Estimated by a model fitted to DFT

compound, method, remark, work of separation W_sep [J m-2]
Cmcm SrSn(010) on R-3m CuAlO2(01-12), ML-r²SCAN+rVV10, this method failed a lab check: work of separation, 0.82
cobalt (111) [Fm-3m] with a BaPd (010) [Cmcm] overlayer, ML-r²SCAN+rVV10, -, 1.7
I-42d AgGaSe2(101) on C2/m Ga2O3(100), ML-r²SCAN+rVV10, -, 0.38
dititanium oxide (10-10) [P-3m1] with a titanium digermanide (111) [Fddd] overlayer, ML-r²SCAN+rVV10, -, 3.75
aluminum arsenide (111)B [F-43m] with a nickel ditelluride (0001) [P-3m1] overlayer, ML-r²SCAN+rVV10, this method failed a lab check: work of separation, 0.79
Pnma ZrPtGe(001) on I41/amd Sn(101), ML-r²SCAN+rVV10, -, 2.3
Sr2ZnN2 (110) [I4/mmm] with a Nb3Se4 (10-10) [P63/m] overlayer, ML-r²SCAN+rVV10, this method failed a lab check: work of separation, 1.61
Cr5B3 (112) [I4/mcm] with an yttrium dihydride (111) [Fm-3m] overlayer, ML-r²SCAN+rVV10, -, 2.74
C2/c LiTa3O8(110) on Cmcm CaPtO3(110), ML-r²SCAN+rVV10, -, 1.75
gallium selenide (0001) [P-6m2] with a gadolinium scandate (100) [Pnma] overlayer, ML-r²SCAN+rVV10, -, 0.35
tin sesquisulfide (001) [Pnma] with a platinum digermanide (010) [Pnnm] overlayer, ML-r²SCAN+rVV10, this method failed a lab check: work of separation, 0.6
OsAl2 (101) [I4/mmm] with a molybdenum disilicide (110) [I4/mmm] overlayer, ML-r²SCAN+rVV10, this method failed a lab check: work of separation, 3.19
LuMg (100) [Pm-3m] with a zirconium (0001) [P63/mmc] overlayer, ML-r²SCAN+rVV10, -, 2.73
P63/mmc PtSb(10-11) on R-3c Ni3C(01-12), ML-r²SCAN+rVV10, -, 3.07
Cu3Al (100) [Pmmn] with a niobium gallium carbide (0001) [P63/mmc] overlayer, ML-r²SCAN+rVV10, -, 4.18
LaMg3 (111) [Fm-3m] with a TiGa3 (001) [I4/mmm] overlayer, ML-r²SCAN+rVV10, -, 2.14